Surrogate-model predictions

Formula & Space group & Case & Functional & Remark & Result \\
\hline
alpha-quartz SiO2 & - & vacancy of O next to interstitial Na & estimated HSE06 & - & binding energy (positive if they attract) (Fermi level at the valence band's top) -1.63 eV \\
rutile SnO2 & - & B on Sn's site next to Mg on Sn's site & ML-HSE06 & - & energy released by the reaction B_Sn(-1) + Mg_Sn(-2) → B_Sn–Mg_Sn(-3) -0.44 eV \\
cubic Y2O3 & Ia-3 & single O vacancy immediately neighbouring the Ag_Y substitutional defect & surrogate HSE06 & - & binding energy (positive if they attract) (Ag_Y(-2) + v_O(0) → Ag_Y–v_O(-2)) 0.96 eV \\
β-Ga2O3 & C2/m & Fe_Ga substitutional defect and one As atom in place of a host Ga atom side by side & surrogate HSE06 & shallow levels aren't counted & transition level above valence band (+3/+2) 0.08 eV \\
rock-salt MgO & - & B_Mg-Hf_Mg pair & ML-predicted HSE06 & shallow levels aren't counted & transition level above valence band (+2/+1) 4.79 eV \\
C & Fd-3m & single As atom replacing C as a nearest neighbour of Ni on the C sublattice & surrogate HSE06 & shallow levels aren't counted & +1/0 thermodynamic level (from VBM) 1.19 eV \\
HfZrO4 & Pc & Fe_Hf-Cr_i complex, an ordered alloy & surrogate HSE06 & shallow levels aren't counted & -3/-4 level below the conduction band minimum 0.17 eV \\
In2O3 & - & vacancy-assisted Na on In sites (with V_In) with charge -5, bixbyite & ML-r2SCAN & - & migration barrier 1.93 eV \\
zinc-blende SiGe & F-43m & Zn_Si-F_i pair, an ordered alloy & ML-estimated HSE06 & - & neutral binding energy 1.34 eV \\
LiTaO3 & - & interstitially diffusing Br, q = +1, rhombohedral & ML-estimated HSE06 & - & kinetic barrier to long-range diffusion 1.09 eV \\
Nb & Im-3m & Al_Nb–V_Nb pair, bcc & ML-predicted r2SCAN & - & energy barrier for diffusion (excluding formation) 0.97 eV \\
GaN & P63mc & Zn interstitial carrying total charge 0, wurtzite & ML-r2SCAN & - & energy barrier for diffusion (excluding formation) 0.79 eV \\
InGaZnO4 & P2/m & Be on the Zn site paired with Li substituting for Zn, an ordered alloy & ML-estimated HSE06 & - & energy released by the reaction Be_Zn(0) + Li_Zn(0) → Be_Zn–Li_Zn(0) 0.27 eV \\
3C-GaP & - & nearest-neighbour pair of the Hf_Ga substitutional defect and the Be-on-Ga substitution & ML-HSE06 & - & binding energy (positive if they attract) (Fermi level at the conduction band's bottom) 0.4 eV \\
fluorite CaF2 & - & complex of boron on the calcium site and an extra, interstitial chromium atom & ML-HSE06 & - & reaction energy gain for B_Ca(+1) + Cr_i(+2) → B_Ca–Cr_i(+3) 0.37 eV \\
4H-SiC & P63mc & V_Si defect in the first coordination shell of Sn occupying one C site & ML-HSE06 & shallow levels aren't counted & charge transition level (+2/+1) below the conduction band minimum 2.62 eV \\
Ge & - & substitutional vanadium complexed with substitutional Si & ML-predicted DFT-HSE06 & - & pairing energy for (Si$_{Ge}$–vanadium$_{Ge}$)$^{-}$ formed from Si$_{Ge}^{0}$ + vanadium$_{Ge}^{-}$ (energy cost of separating the pair) -0.01 eV \\
wurtzite AlN & P63mc & nearest-neighbour pair of the Fe-on-Al substitution and substitutional Mg on the Al site & surrogate HSE06 & shallow levels aren't counted & -1/-2 level relative to the VBM 3.98 eV \\
zinc-blende InP & - & extra Mn atom between lattice sites immediately neighbouring Ta substituting for In & ML-HSE06 & - & fixed-charge binding energy for Ta_In(+2) + Mn_i(0) → Ta_In–Mn_i(+2) 0.23 eV \\
cubic AlAs & - & Zr occupying one Al site with Mo at a site normally held by Al as its nearest neighbour & estimated HSE06 & - & binding energy, neutral complex from neutral partners 0.65 eV \\
monoclinic ZrO2 & P21/c & complex of scandium on the zirconium site and a Zn_Zr substitution & ML-predicted HSE06 & - & E_B (neutral) 0.92 eV \\
silicon & - & S substituting for Si immediately neighbouring the B_Si substitutional defect & ML-predicted HSE06 & - & pair binding energy at total charge 0 0.5 eV \\
CuAu-I ordered InGaAs2 & - & Y substituting for Ga beside Y replacing a Ga atom, an ordered alloy & estimated HSE06 & - & binding energy (positive if they attract) (Y_Ga(0) + Y_Ga(0) → Y_Ga–Y_Ga(0)) -0.13 eV \\
cubic BN & - & Hf_B-Si_B pair & ML-predicted HSE06 & shallow levels aren't counted & ε(0/-1) − E_V 5.54 eV \\